Estimates from a network trained on simulations (not first-principles results)

| crystal | space group | case | theory | remark | result |
|---|---|---|---|---|---|
| CaV2O6 | C2/m | - | ML-HSE06 hybrid DFT | without LO-TO splitting | highest phonon wavenumber at q = 0 (without LO–TO splitting) 1000 cm⁻¹ |
| La24Tm8PN31 | #147 | - | ML-r2SCAN meta-GGA | - | average lattice thermal conductivity κL at room temperature without isotope scattering (Boltzmann transport equation, r2SCAN) 2.42 W/m-K |
| Zr12TiSn3O32 | #217 | - | ML-DD-r2SCANH with spin-orbit coupling | - | predicted VBM–CBM gap 5.85 eV |
| Ca2Y2Mg2Sn7 | Cmc21 | - | ML-r2SCAN meta-GGA | - | ΔEf -0.53 eV/atom |
| Ta5Nb5V2 | #12 | (40-1) surface plane | ML-r2SCAN meta-GGA | - | surface energy 2.46 J m-2 |
| NbCr6Mo | #65 | - | ML-r2SCAN meta-GGA | - | ΔEf 0.15 eV/atom |
| AlTaO4(010) on an As2Se3(010) substrate | - | - | ML-r2SCAN+rVV10 | this method failed a lab check | separation work 0.42 J m-2 |
| KAg2AsCl6 | #146 | - | ML-r2SCAN+rVV10 | - | CBM effective mass 1.70 m0 |
| CuPd2F8 | #14 | (001) surface plane, from the bulk band edges | ML-r2SCAN meta-GGA | - | IP 8.13 eV |
| TcIn14Al16SnSb32 | #111 | - | ML-r2SCAN+rVV10 | - | predicted VBM–CBM gap 0.26 eV |
| C18H48Ge4Si | #146 | - | ML-r2SCAN+rVV10 | - | hole mass 17.2 m0 |
| TaW3 | #71 | - | ML-r2SCAN meta-GGA | - | αV/3 at room temperature 4.5 ppm/K |
| C2H6Se2 | C2/c | - | ML-r2SCAN+rVV10 | - | ΔEf -0.08 eV/atom |
| MgS0.4375Se0.5Te0.0625/CdS on Zn0.0625Cd0.9375S(110) | - | - | ML-HSE06 with spin–orbit coupling | this method failed a lab check | hole barrier from MgS0.4375Se0.5Te0.0625 into CdS 0.00 eV |
| Ta2Mo2O11 | C2/m | - | ML-r2SCAN meta-GGA | - | ΔEf -2.53 eV/atom |
| cupric selenate | #2 | - | ML-r2SCAN meta-GGA | without LO-TO splitting | highest phonon wavenumber at q = 0 (without LO–TO splitting) 917 cm⁻¹ |
| CaTa2Ga4O11 | #200 | (221) surface plane, from the bulk band edges | ML-r2SCAN meta-GGA | - | IP 5.50 eV |
| calcium metaniobate | #63 | Ca diffusion via vacancies, ion charge: 2, path: the easiest | ML-HSE06 on a learned potential's paths | - | Em 2.24 eV |
| NbO(AsO4) | P21/c | (001) surface | ML-r2SCAN meta-GGA | - | surface energy 0.87 J m-2 |
| La2ThS5 | #62 | - | ML-r2SCAN meta-GGA | - | electronic part of the relative permittivity (εel) 7.06 |
| amorphous Hf50Ga30In20 oxynitride with 6% N | - | - | ML-r2SCAN+rVV10 | a learned potential made the glass | mass density 7.87 g/cm3 |
| In3Pt/a-ZrO2 interface, interfacial oxygen 2 nm⁻² | - | - | ML-r2SCAN meta-GGA | a learned potential made the glass | work of separation with slabs frozen at the interface geometry 1.73 J m-2 |
| crystalline VWC2/a-Al2O3 interface, interfacial oxygen 2 nm⁻² | - | - | ML-r2SCAN meta-GGA | a learned potential made the glass | work of separation with slabs frozen at the interface geometry 1.90 J m-2 |
| BaSrGe2F12 | C2/c | - | ML-r2SCAN meta-GGA | - | hole mass 16.5 m0 |